Machine-learning estimates, not calculations

Migration of the Co interstitial in 4H-SiC (neutral) was studied in surrogate HSE06, where its migration barrier equals 1.54 eV. The P_{Si}–Mg_{Si} complex in c-Si was studied in ML-HSE06, where its binding energy (positive if they attract) (Fermi level at the valence band's top) equals 0.88 eV. The Si_{B}–Cl_{N} complex in BN [F4̄3m, no. 216] was studied in estimated HSE06 (remark: shallow levels aren't counted), where its transition level above valence band (+3/+1) equals 3.22 eV. Within ML-estimated HSE06, the Nᵢ–Nb_{Zr} complex in baddeleyite (ZrO₂) is found to have a binding energy (positive if they attract) (Nb_Zr(-1) + N_i(-2) → Nb_Zr–N_i(-3)) of -0.15 eV. Within ML-HSE06, the Lu_{Si}–Be_{Si} complex in alpha-quartz SiO₂ is found to have a binding energy (positive if they attract) (Fermi level at mid-gap) of -0.56 eV. Within surrogate HSE06, the Naᵢ–N_{O} complex in theta-Al₂O₃ (remark: shallow levels aren't counted) is found to have a transition level above valence band (+1/0) of 1.88 eV. Within estimated HSE06, Ca on Hf's site next to interstitial vanadium (V, which isn't a vacancy) in monoclinic HfO2 [P21/c] is found to have a binding energy (positive if they attract) (Ca_Hf(-2) + vanadium_i(-1) → Ca_Hf–vanadium_i(-3)) of -0.06 eV. The complex formed by Al replacing Zn and B replacing Zn in zincblende ZnTe was studied in ML-predicted HSE06 (remark: shallow levels aren't counted), where its transition level above valence band (+2/0) equals 1.72 eV. B on Zn's site next to Hf on In's site in InGaZnO4 [P2/m] (an ordered alloy) was studied in estimated HSE06, where its binding energy (positive if they attract) (B_Zn(+1) + Hf_In(+1) → B_Zn–Hf_In(+2)) equals -0.1 eV. The Cᵢ–Ti_{Al} complex in wurtzite AlN was studied in ML-HSE06 (remark: shallow levels aren't counted), where its transition level above valence band (-1/-2) equals 4.82 eV. Within ML-estimated HSE06, the Nᵢ–Nb_{Ga} complex in hexagonal GaN is found to have a binding energy (positive if they attract) (Nb_Ga(+2) + N_i(+1) → Nb_Ga–N_i(+3)) of -0.95 eV. Within ML-estimated HSE06, interstitial F next to interstitial O in bixbyite In2O3 [Ia-3] is found to have a binding energy (positive if they attract) (F_i(-1) + O_i(0) → F_i–O_i(-1)) of 0.24 eV. Te on O's site next to interstitial H in HfSiO4 [I41/amd] was studied in estimated HSE06 (remark: shallow levels aren't counted), where its transition level above valence band (+5/+3) equals 0.4 eV. Within surrogate HSE06, Re on Ga's site next to Zr on Ga's site in beta-Ga2O3 [C2/m] (remark: shallow levels aren't counted) is found to have a transition level above valence band (+2/+1) of 3.17 eV. The Crᵢ–Nb_{Ge} complex in diamond-cubic Ge was studied in estimated HSE06 (remark: shallow levels aren't counted), where its transition level above valence band (+1/0) equals 0.45 eV. The Zr_{Zn}–W_{Zn} complex in sphalerite (ZnS) was studied in ML-predicted HSE06, where its binding energy (positive if they attract) (W_Zn(+2) + Zr_Zn(+2) → W_Zn–Zr_Zn(+4)) equals -1.46 eV.